The following values are all machine-learning estimates of the named functional's results, rather than calculations or measurements. Some random noise has been added.

For a system consisting of the B_Si–Pd_Si center in zinc blende GeSi (ordered arrangement of the alloy atoms), the ML-predicted HSE06 pairing energy (positive if bound) for neutral defects is 0.38 eV.
If you need the binding energy (positive if they attract) (between neutral defects) for the complex formed by Zr at an interstitial site and Cu at an interstitial site (Zr_i–Cu_i) in zincblende SiGe (ordered alloy structure), ML-predicted HSE06 gives about 0.63 eV.
In the case of the vacancy-centred Be2SV cluster in diamond cubic silicon (#227), the total neutral-cluster binding energy from ML-predicted HSE06 is about 6.27 eV.
The ML-predicted HSE06 functional places the association energy (neutral pair from neutral constituents, positive = bound) for a silver interstitial neighboring nitrogen at a substitutional site in diamond cubic silicon (Fd-3m, no. 227) at about 1.3 eV.
